Compound	Functional	Remark	Hole barrier from the first layer into the second layer [eV]
In0.4375Al0.5625As0.375P0.625–Al0.4375Ga0.5625As0.5Sb0.5 heterointerface, (110) orientation, at the in-plane lattice constant of In0.3Ga0.7As	ML-HSE06+SOC	this method failed a lab check	-0.87
InAlP (75% In)–Zn0.25Cd0.1875Mg0.5625Se heterointerface, (001) orientation, at the in-plane lattice constant of InAs	ML-HSE06+SOC	this method failed a lab check	0.83
In0.25Ga0.75As0.1875Sb0.8125–GaSb heterointerface, (110) orientation, at the in-plane lattice constant of GaAs	ML-HSE06+SOC	this method failed a lab check	-0.04
SiGe (71.875% Ge)–SiGe (81.25% Ge) heterointerface, (110) orientation, at the in-plane lattice constant of Si0.25Ge0.75	ML-HSE06+SOC	this method failed a lab check	-0.08
In0.25Al0.75As/GaAs0.5Sb0.5 on AlAs0.1875Sb0.8125(110)	ML-HSE06+SOC	this method failed a lab check	-0.63
Zn0.1875Cd0.4375Mg0.375S–ZnSe heterointerface, (001) orientation, at the in-plane lattice constant of InP	ML-HSE06+SOC	this method failed a lab check	-0.93
In0.125Ga0.875As0.1875Sb0.8125–HgCdTe (25% Hg) heterointerface, (110) orientation, at the in-plane lattice constant of Zn0.5Cd0.5Te	ML-HSE06+SOC	this method failed a lab check	0.40
SiGe (68.75% Ge)–SiGe (40.625% Ge) heterointerface, (001) orientation, at the in-plane lattice constant of Si	ML-HSE06+SOC	this method failed a lab check	0.30
In0.75Ga0.25As0.4375P0.5625–InGaP (87.5% In) heterointerface, (001) orientation, at the in-plane lattice constant of Al0.9375Ga0.0625As	ML-HSE06+SOC	this method failed a lab check	0.27
AlGaP (18.75% Al)–AlAs heterointerface, (110) orientation, at the in-plane lattice constant of GaP	ML-HSE06+SOC	this method failed a lab check	-0.29
In0.0625Al0.9375As0.4375P0.5625–AlPSb (43.75% Sb) heterointerface, (001) orientation, at the in-plane lattice constant of GaAs	ML-HSE06+SOC	this method failed a lab check	-0.77
InGaAs (68.75% In)–InAlAs (12.5% In) heterointerface, (001) orientation, at the in-plane lattice constant of AlAs0.625Sb0.375	ML-HSE06+SOC	this method failed a lab check	0.44
In0.125Ga0.875P0.75Sb0.25–In0.375Al0.25Ga0.375As0.125P0.875 heterointerface, (001) orientation, at the in-plane lattice constant of InP	ML-HSE06+SOC	this method failed a lab check	0.47
GaAs0.1875P0.8125/AlAs on GaAs(001)	ML-HSE06+SOC	this method failed a lab check	0.36
Al0.0625Ga0.9375As0.9375Sb0.0625–InGaP (31.25% In) heterointerface, (001) orientation, at the in-plane lattice constant of In0.8125Al0.1875P	ML-HSE06+SOC	this method failed a lab check	0.36
SiGe (84.375% Ge)–SiGe (21.875% Ge) heterointerface, (001) orientation, at the in-plane lattice constant of Sn	ML-HSE06+SOC	this method failed a lab check	0.29
AlP–In0.25Ga0.75As0.9375P0.0625 heterointerface, (001) orientation, at the in-plane lattice constant of In0.0625Al0.9375P	ML-HSE06+SOC	this method failed a lab check	-1.33
In0.1875Al0.125Ga0.6875As0.625P0.375–InAsP (68.75% P) heterointerface, (001) orientation, at the in-plane lattice constant of AlP0.75Sb0.25	ML-HSE06+SOC	this method failed a lab check	-0.15
InGaP (43.75% In)–SiGe (50% Ge) heterointerface, (001) orientation, at the in-plane lattice constant of GaAs	ML-HSE06+SOC	this method failed a lab check	-0.61
Si0.65625Ge0.3125Sn0.03125–HgCdS (56.25% Hg) heterointerface, (001) orientation, at the in-plane lattice constant of InP	ML-HSE06+SOC	this method failed a lab check	0.99
In0.125Al0.8125Ga0.0625Sb–ZnCdSe (31.25% Zn) heterointerface, (001) orientation, at the in-plane lattice constant of In0.375Ga0.625As	ML-HSE06+SOC	this method failed a lab check	1.50
Mg0.25Zn0.75O/Al0.75Ga0.25N on AlN(0001)	ML-HSE06+SOC	this method failed a lab check	0.54
In0.125Al0.875As0.6875Sb0.3125/In0.0625Al0.9375As on InP(001)	ML-HSE06+SOC	this method failed a lab check	0.29
AlAs0.25P0.75/GaAs0.25Sb0.75 on GaAs(110)	ML-HSE06+SOC	this method failed a lab check	-1.77